Compound & Symmetry & Method & G [GPa] \\
\hline
Ca6Tl5Bi6Pt9 & Ibam & ML-DFT-r2SCAN & 19 \\
PdCrSe3 & P21/m & ML-r²SCAN+rVV10 & 21 \\
Li₃Co₇P₄ & C2/m & ML-DFT-r2SCAN & 85 \\
MgCd & P4/mmm & ML-DFT-r2SCAN & 20 \\
MgRuSb & P4/nmm & ML-r²SCAN+rVV10 & 45 \\
Ta₂Sn & Pnma & ML-DFT-r2SCAN & 75 \\
Li₃V₃Ni₂HgO₁₂ & Cmcm & ML-r²SCAN+U+rVV10 & 44 \\
Mg3GaN & Pm-3m & ML-DFT-PBEsol & 51 \\
CuAgGa₂ & R3m & ML-DFT-r2SCAN & 26 \\
Al4Si3O12 & Cmcm & ML-DFT-r2SCAN & 104 \\
AgBiSn₂Te₄ & P6̄m2 & ML-r²SCAN+rVV10 & 19 \\
Hf₉Cu₃As₈N₄ & P3 & ML-DFT-r2SCAN & 66 \\